Estimated by a model fitted to DFT

{"compound": "Y3Ge4(001) with a NbAu2(11-20) overlayer", "method": "ML-r2SCAN+rVV10", "work of separation [J/m²]": 2.6}
{"compound": "zinc selenide (110) with an ErAuSn(110) overlayer", "method": "ML-r2SCAN+rVV10", "work of separation [J/m²]": 1.17}
{"compound": "Cmcm VB(010) on Pm-3m MgAg(100)", "method": "ML-r2SCAN+rVV10", "work of separation [J/m²]": 2.85}
{"compound": "titanium diboride (0001) with a hexagonal yttrium disilicide (10-11) overlayer", "method": "ML-r2SCAN+rVV10", "work of separation [J/m²]": 3.96}
{"compound": "Cc Cu2GeSe3(010) on Fm-3m K2Se(110)", "method": "ML-r2SCAN+rVV10", "work of separation [J/m²]": 0.69}
{"compound": "calcium selenide (100) with an indium nitride (11-20) overlayer", "method": "ML-r2SCAN+rVV10", "work of separation [J/m²]": 1.78}
{"compound": "Pm-3m Sc3InN(111) on P63mc InN(11-20)", "method": "ML-r2SCAN+rVV10", "remark": "this method failed a lab check: work of separation", "work of separation [J/m²]": 3.31}
{"compound": "hexagonal cadmium sulfide (10-10) with a Cu2HgSiSe4(010) overlayer", "method": "ML-r2SCAN+rVV10", "work of separation [J/m²]": 0.79}
{"compound": "I-42d CuAlTe2(110) on R-3m KTbS2(10-14)", "method": "ML-r2SCAN+rVV10", "work of separation [J/m²]": 0.53}
{"compound": "I4/mmm Pa(101) on I4/mmm Gd2BiO2(103)", "method": "ML-r2SCAN+rVV10", "work of separation [J/m²]": 3.16}
{"compound": "beryllium(0001) deposited on dinickel silicide (210)", "method": "ML-r2SCAN+rVV10", "remark": "this method has passed no lab check, and failed one on pairs that react", "work of separation [J/m²]": 3.78}
{"compound": "ruthenium aluminide (110) deposited on TaN-terminated ε-TaN-type tantalum nitride (11−21)", "method": "ML-r2SCAN+rVV10", "remark": "this method has passed no lab check, and failed one on pairs that react", "work of separation [J/m²]": 3.38}
{"compound": "lead(001) deposited on molybdenum dioxide (010)", "method": "ML-r2SCAN+rVV10", "remark": "this method has passed no lab check, and failed one on pairs that react", "work of separation [J/m²]": 0.63}
{"compound": "Fd-3m Bi2Ru2O7(100) on Fm-3m KBr(100)", "method": "ML-r2SCAN+rVV10", "remark": "this method failed a lab check: work of separation", "work of separation [J/m²]": 0.44}
{"compound": "I41/amd Mo2N(001) on I41/amd WB(001)", "method": "ML-r2SCAN+rVV10", "work of separation [J/m²]": 4.45}
{"compound": "boron subphosphide (10-11) with a tantalum diboride (10-11) overlayer", "method": "ML-r2SCAN+rVV10", "remark": "this method failed a lab check: work of separation", "work of separation [J/m²]": 2.47}